We used a machine-learned model to estimate what the named method would give for every value below; these are not calculations or measurements. Some random noise has been added.

[ML-predicted r²SCAN+rVV10] The relaxed work of separation (impurity left on the energetically preferred surface) for Ag (111) on ζ-Fe2N-structured W2C (101) with 14.1 B atoms per square nanometre trapped beneath the film (remark: this method has passed no lab check, and failed one on pairs that react) is about 1.79 J/m².
The ML-predicted HSE06 number for the binding energy of the complex (positive = bound) for neutral defects of a defect pair of a Cl substitutional on O and Ni in an interstitial position in B1 MgO is 0.8 eV.
The dopant segregation energy (best interface site relative to the semiconductor interior, negative if the interface is preferred) that ML-predicted r2SCAN assigns to a single P atom replacing Ge at the interface between Mo3Si (A15) and Ge (110) (remark: an idealized interface) is about -1.4 eV.
Method: ML-predicted HSE06; property: pairing energy for neutral defects (positive = bound); structure: Ag_Hf-Va_Hf in o-hafnia (Pca21, no. 29); value: about 0.7 eV.
For an O vacancy defect next to vanadium on the Sn site in cassiterite (SnO2), we find the ML-predicted HSE06 pairing energy (neutral pair from neutral constituents, positive if bound) to be 0.3 eV.
For Ge at a site normally held by Si at the plane of contact between HfRh3 and Si (111) (remark: an idealized interface), we find the ML-predicted r2SCAN segregation energy (negative when the best interface site is more stable than a site inside the semiconductor) to be 0.1 eV.
Going by ML-predicted HSE06, the complex binding energy (isolated defects minus complex) for neutral defects for Br substituting for Se paired with Zn substituting for W in 2H-WSe2 should be about 1.9 eV.
